Task: estimate the ML-r2SCAN+rVV10 with HSE06 band edges result for NiAl (110) bonded to lithium niobate-structured LiTaO3 (11−20).
Answer: φ_Bn 1.14 eV

Q: What does ML-r2SCAN+rVV10 give for NaNO3 (0001)/GaP (100) (remark: this method failed a lab check)?
A: The separation work is 0.47 J/m^2.

Task: estimate the ML-r2SCAN with HSE06 band edges result for the TaSn2/Si (001) contact (remark: this method failed a lab check).
Answer: φ_Bn 0.53 eV

Q: What does ML-r2SCAN+U+rVV10 give for PbLi2O3 [Pmmn] (remark: without LO-TO splitting)?
A: The highest optical phonon frequency at Γ is 598 cm^-1.

Q: What does ML-r2SCAN+rVV10 give for Mg4RuFe2Nb5 [P-1, triclinic]?
A: The estimated energy band gap is 0.00 eV.

Task: estimate the ML-GGA-PBEsol result for Pt2PbSn3 [Imm2].
Answer: formation energy per atom -0.36 eV atom⁻¹

Task: estimate the ML-r²SCAN result for ZrFe5Ge [Pnma, orthorhombic].
Answer: intrinsic resistivity at 300 K 60 μΩ·cm

Task: estimate the ML-r2SCAN+rVV10 result for B12H16Cl2N2Sb [P-1, triclinic].
Answer: effective mass of electrons 5.1 m0